{"compound": "Ag1 Fe32 Li12 Pd3", "space_group": "R3m, rhombohedral", "method": "ML-DFT-r2SCAN", "plasma frequency ωp [eV]": 3.79}
{"compound": "LaPt4Zn6", "space_group": "P-6m2", "method": "ML-DFT-r2SCAN", "plasma frequency ωp [eV]": 4.70}
{"compound": "Al1 B4 Zr3", "space_group": "Pmmm, orthorhombic", "method": "ML-DFT-r2SCAN", "plasma frequency ωp [eV]": 3.54}
{"compound": "Ni2 Pt5 Si1", "space_group": "Pbam, orthorhombic", "method": "ML-DFT-r2SCAN", "plasma frequency ωp [eV]": 3.39}
{"compound": "Cr2 Cu1 Mn3", "space_group": "P4/mmm, tetragonal", "method": "ML-DFT-r2SCAN", "plasma frequency ωp [eV]": 4.43}
{"compound": "Cu1 Ni1 S4 Y1", "space_group": "Pm, monoclinic", "method": "ML-r2SCAN+rVV10", "plasma frequency ωp [eV]": 1.16}
{"compound": "Cu2 Mg8 V1", "space_group": "C2/m, monoclinic", "method": "ML-DFT-r2SCAN", "plasma frequency ωp [eV]": 3.63}
{"compound": "Ni3 U1", "space_group": "Pm-3m, cubic", "method": "ML-DFT-r2SCAN", "plasma frequency ωp [eV]": 3.53}
{"compound": "Ca1 Mg5 Pd1 Pt1", "space_group": "Imm2, orthorhombic", "method": "ML-DFT-r2SCAN", "plasma frequency ωp [eV]": 5.27}
{"compound": "Al1 Ir1 Sc1", "space_group": "Imma, orthorhombic", "method": "ML-r2SCAN, from the Fermi surface", "mean plasma energy ħω_p [eV]": 4.42}
{"compound": "Rh1 Se2 Y4", "space_group": "Cmcm, orthorhombic", "method": "ML-DFT-r2SCAN", "plasma frequency ωp [eV]": 2.22}
{"compound": "Co1 Ru5 V6", "space_group": "Immm, orthorhombic", "method": "ML-DFT-r2SCAN", "plasma frequency ωp [eV]": 3.85}
{"compound": "Al1 Cu8 Ga2", "space_group": "C2/m, monoclinic", "method": "ML-DFT-r2SCAN", "plasma frequency ωp [eV]": 7.79}
{"compound": "As3 Cr2 Fe20 Gd1 Pd6", "space_group": "P-1, triclinic", "method": "ML-DFT-r2SCAN", "plasma frequency ωp [eV]": 2.60}
{"compound": "Rh5PdNi6", "space_group": "Immm", "method": "ML-DFT-r2SCAN", "plasma frequency ωp [eV]": 5.27}
{"compound": "Al2 Ca3 Ga8 Ru2 W3", "space_group": "C2/m, monoclinic", "method": "ML-DFT-r2SCAN", "plasma frequency ωp [eV]": 2.45}